The ML-estimated shear modulus μ of C2 Eu1 K1 Pt1 is 25 GPa.
The ML-estimated band-gap energy of In$_{0.81}$Ga$_{0.19}$N is 1.32 eV.
The ML-estimated static dielectric constant of Ti0.97V0.03O2 is 100.
The ML-estimated phonon thermal conductivity of Sr0.846La0.094Fe4Sb12.08 is 2.22 W m⁻¹ K⁻¹.